Learned estimates of DFT results for known or invented materials (not first-principles results).

Mg2Cd2CuF11 in P42, F_i defect by ML-r²SCAN with HSE06 band edges (remark: further charges may be stable) => ε(0/−1) − Ev 2.33 eV
Y2O3 in C2/m, N_O defect by ML-HSE (remark: further charges may be stable) => ε(0/−1) − Ev 2.03 eV
K3BAs2 in C2/c, Si on B's site by ML-r²SCAN+rVV10 with HSE06 band edges (remark: further charges may be stable) => ε(0/−1) − Ev 1.25 eV
Sr2Mg3S5 in Cmcm, Mg_i defect by ML-r²SCAN+rVV10 with HSE06 band edges (remark: further charges may be stable) => ε(0/−1) − Ev 3.47 eV
GeSe2 in P21/c, Ga_Ge defect by ML-DD-RSH-CAM (remark: further charges may be stable) => ε(0/−1) − Ev 0.83 eV
RbTaO3 in C2/m, N on O's site by ML-r²SCAN with HSE06 band edges (remark: further charges may be stable) => ε(0/−1) − Ev 1.97 eV
Sr2NbN3 in C2/c, O on N's site by ML-HSE (remark: further charges may be stable) => ε(0/−1) − Ev 3.04 eV
SrLaAgSe2S in Cmcm, N on S's site by ML-DD-RSH-CAM (remark: further charges may be stable) => ε(0/−1) − Ev 0.63 eV
Zn2Ge2AsP3 in C2, Va_P defect by ML-HSE (remark: further charges may be stable) => ε(0/−1) − Ev 0.74 eV
BaSi6ON8 in Imm2, Al_Si defect by ML-r²SCAN with HSE06 band edges (remark: further charges may be stable) => ε(0/−1) − Ev 0.97 eV
Cu2Al2TeS3 in C2, N_Te defect by ML-r²SCAN with HSE06 band edges (remark: further charges may be stable) => ε(0/−1) − Ev 0.28 eV
Mg4Te3As4Se9 in C2/c, P_Se defect by ML-r²SCAN+rVV10 with HSE06 band edges (remark: further charges may be stable) => ε(0/−1) − Ev 0.48 eV
Ca3Al2P4 in C2/c, Mg_Al defect by ML-r²SCAN with HSE06 band edges (remark: further charges may be stable) => ε(0/−1) − Ev 0.03 eV
GeO2 in P42/mnm, B_Ge defect by ML-r²SCAN with HSE06 band edges (remark: further charges may be stable) => ε(0/−1) − Ev 0.91 eV
Ba2Nd2O5 in C2/m, Se on Ba's site by ML-DD-RSH-CAM (remark: further charges may be stable; 4f levels left out) => ε(0/−1) − Ev 3.65 eV
BaSiF6 in R-3m, Al_Si defect by ML-HSE (remark: further charges may be stable) => ε(0/−1) − Ev 1.40 eV